Calculated results with some random noise added

{"compound": "zinc-blende GaSb", "system": "nearest-neighbor pair of a V_Sb vacancy and a vacancy on the Ga site", "method": "approximate HSE06", "remark": "v_Sb can rearrange into a lower defect", "binding energy (Fermi level at mid-gap) [eV]": 1.7}
{"compound": "zinc-blende GaAs", "system": "Co in interstitial configuration with charge +1, unpaired electrons: 2", "method": "approximate r2SCAN", "remark": "The search reached its limit of time before it had tried every likely hop, so a lower path is likelier than usual", "migration enthalpy (in all three dimensions) [eV]": 0.93}
{"compound": "Hf0.5Zr0.5O2 in hafnia's polar orthorhombic form, with Hf and Zr in alternate (001) planes", "system": "Al on Zr's site next to W on Hf's site", "method": "approximate HSE06", "transition level below conduction band (-2/-3) [eV]": 1.14}
{"compound": "α-Al2O3", "system": "Y_Al-V_Al complex", "method": "approximate HSE06", "remark": "Y_Al–v_Al can rearrange into a lower defect; v_Al can rearrange into a lower defect", "energy gain upon Y_Al(0) + v_Al(0) → Y_Al–v_Al(0) [eV]": 0.98}
{"compound": "β-Ga2O3", "system": "C on O's site next to Fe on Ga's site", "method": "approximate HSE06", "binding energy (positive if they attract) (C_O(+1) + Fe_Ga(0) → C_O–Fe_Ga(+1)) [eV]": 0.23}
{"compound": "monoclinic HfO2", "space_group": "P21/c", "system": "first-neighbour pair formed by a single F atom replacing O and one C atom in place of a host O atom", "method": "approximate HSE06", "binding energy (positive if they attract) (C_O(-2) + F_O(+1) → C_O–F_O(-1)) [eV]": 0.8}
{"compound": "wurtzite GaN", "system": "Mn_Ga substitution paired with Zn at a Ga site", "method": "approximate HSE06", "transition level above valence band (-1/-2) [eV]": 2.4}
{"compound": "zinc-blende GaP", "system": "mobile interstitial Mo carrying total charge 0", "method": "approximate r2SCAN", "remark": "If the spin changes on the way, to 4 unpaired electrons, the barrier in r2SCAN could be as low as 1.72 eV; If the spin changes on the way, to 4 unpaired electrons, the barrier in HSE06 could be as low as 1.74 eV; If the spin changes on the way, to 2 unpaired electrons, the barrier in r2SCAN in the smaller cell could be as low as 2.10 eV", "migration enthalpy (in all three dimensions) [eV]": 2.03}
{"compound": "α-quartz SiO2", "system": "F on O's site next to N on O's site", "method": "approximate HSE06", "remark": "F_O–N_O(0) has rearranged away from the named sites", "binding energy of the complex formed via F_O(+1) + N_O(-1) → F_O–N_O(0) [eV]": 3.11}
{"compound": "wurtzite AlN", "system": "single N interstitial directly beside substitutional Y on the Al site", "method": "approximate HSE06", "fixed-charge binding energy for Y_Al(0) + N_i(+2) → Y_Al–N_i(+2) [eV]": 0.66}
{"compound": "4H-SiC", "system": "Cl-on-C substitution immediately neighbouring the Be_Si substitutional defect", "method": "approximate HSE06", "energy gain upon Be_Si(-2) + Cl_C(+2) → Be_Si–Cl_C(0) [eV]": 3.76}
{"compound": "anatase TiO2", "system": "first-neighbour pair formed by a vacancy left by a missing O atom and a single Mg atom replacing Ti", "method": "approximate HSE06", "binding energy (positive if they attract) (Mg_Ti(-2) + v_O(+2) → Mg_Ti–v_O(0)) [eV]": 0.57}
{"compound": "monoclinic ZrO2", "space_group": "P21/c", "system": "one Hf atom in place of a host Zr atom paired with a vacancy on the Zr sublattice at nearest-neighbour distance", "method": "approximate HSE06", "remark": "the host may rearrange around Hf_Zr–v_Zr(0); Hf_Zr–v_Zr can rearrange into a lower defect; the host may rearrange around v_Zr(0); v_Zr can rearrange into a lower defect", "energy lowering upon pairing, Hf_Zr(0) + v_Zr(0) → Hf_Zr–v_Zr(0) [eV]": 0.11}
{"compound": "MgO", "space_group": "Fm-3m", "system": "Ga on Mg's site next to a vacancy of Mg", "method": "approximate HSE06", "complex binding energy for total charge -3 [eV]": -0.78}
{"compound": "BN", "space_group": "F-43m", "system": "As interstitial [-1], zinc-blende", "method": "approximate r2SCAN", "activation energy for migration (in all three dimensions) [eV]": 6.72}
{"compound": "WS2", "system": "interstitial Br atoms in the -1 charge state, bulk 2H", "method": "approximate r2SCAN", "remark": "r2SCAN's barrier changed by -0.40 eV from the smaller supercell to the larger, so it may not be converged in the cell's size", "diffusion barrier (within the (0 0 1) plane) [eV]": 1.28}
{"compound": "zircon-type HfSiO4", "system": "Al substituting for Si paired with Si occupying one Hf site at nearest-neighbour distance", "method": "approximate HSE06", "remark": "Al_Si–Si_Hf can rearrange into a lower defect", "binding energy for Al_Si(0) + Si_Hf(0) → Al_Si–Si_Hf(0) [eV]": 1.04}
{"compound": "diamond-cubic Ge", "system": "single S atom replacing Ge adjacent to an interstitial O atom", "method": "approximate HSE06", "Fermi-level-dependent binding energy at the conduction band's bottom [eV]": 0.38}
{"compound": "Y2O3", "space_group": "Ia-3", "system": "Al on interstitial sites carrying total charge +3, bixbyite", "method": "approximate HSE06", "diffusion barrier (in all three dimensions) [eV]": 1.65}
{"compound": "diamond cubic Si", "system": "interstitial H adjacent to Ge substituting for Si", "method": "approximate HSE06", "binding energy with the Fermi level at the conduction band's bottom [eV]": 0.06}
{"compound": "SrTiO3", "space_group": "I4/mcm", "system": "migration of interstitial Cu, tetragonal, charge +2, unpaired electrons: 1", "method": "approximate HSE06", "migration enthalpy (in all three dimensions) [eV]": 2.19}
{"compound": "zinc-blende InP", "system": "C at a P site next to a Mg atom occupying an In site", "method": "approximate HSE06", "remark": "the host may rearrange around C_P–Mg_In(+2)", "E_C − ε(+2/-1) [eV]": 0.81}
{"compound": "TiN", "system": "Si_Ti + V_Ti complex, rock-salt", "method": "approximate r2SCAN", "remark": "The lowest form has the vacancy as far from the guest as the definition allows, so they may repel, and be kept together only by the definition", "diffusion barrier (in all three dimensions) [eV]": 3.36}
{"compound": "Nb", "space_group": "Im-3m", "system": "Mo_Nb with a neighbouring V_Nb, bcc", "method": "approximate r2SCAN", "energy barrier for diffusion (excluding formation) (in all three dimensions) [eV]": 1.04}